Approximate values from a learned model (not first-principles results).

Formula & Space group & Functional & Universal anisotropic index \\
\hline
CaAl$_{2}$O$_{4}$ (monocalcium aluminate) & P2$_{1}$, #4 & ML-r2SCAN meta-GGA & 0.23 \\
ZnMg6Ge & P-6m2 & ML-r2SCAN meta-GGA & 0.5 \\
Zr$_{4}$CrNi & P4/mcc, #124 & ML-r2SCAN meta-GGA & 1.2 \\
Nd$_{3}$GaCu$_{2}$Ni$_{12}$ & I4$_{1}$/acd, #142 & ML-r2SCAN meta-GGA & 0.14 \\
Ga$_{5}$Ir & P-62m, #189 & ML-r2SCAN meta-GGA & 0.5 \\
ScCo$_{3}$Ge$_{2}$ & P6$_{3}$/mmc, #194 & ML-r2SCAN meta-GGA & 0.3 \\
In$_{3}$SbS$_{4}$ & R-3m, #166 & ML-r2SCAN+rVV10 & 1.2 \\
Ag5MgY6 & C2/m & ML-r2SCAN meta-GGA & 0.5 \\